Estimates, from a fitted model

Columns: ML-estimated enthalpy of formation [eV/atom]; ML-estimated highest Raman-active frequency [cm⁻¹]
Rb5Ca2Yb3F18 = -3.82 508
VIn2Cl5 = -1.27 342
SbPd3 = -0.48 201
Cr2Hg2O12Sn2Ti = -1.91 835
PdIr2In3 = -0.36 200
Y2Nb = 0.00 173
Pd4B = -0.22 537
Pt6In2Pr3Ba = -0.93 184
GaPSe = -0.55 419
PBrO = -1.07 991
Mn2SbHS5 = -0.58 1088
SrH2SO5 = -1.98 2707
In4Sc5 = -0.54 248
SnO3 = -1.18 931
RuY = -0.36 199
PbI4O12 = -0.40 813
ErAg2I5 = -0.97 158
Ho3Al3Rh2F24 = -3.49 719
NiH2 = 0.01 1176
Pd3Ru = 0.07 217
ordered Sr0.5Ca0.5NdClO3 = -3.00 692
Fe4La = 0.01 274
SbP (R3m, no. 160) = -0.07 290
Re2O5 = -1.57 859
In7Zr3 (Im-3m, no. 229) = -0.40 199
xenotime-type ErAsO4 = -2.72 903
W3Bi2Rb2O13 = -2.03 963
CsCl3 = -1.22 378
Pd2LaSBr5 = -1.20 353
Ta2K3Se11 = -0.84 293
CdHCl = -0.62 1496
Na0.0648K0.0152Ni1.01O2 = -0.86 720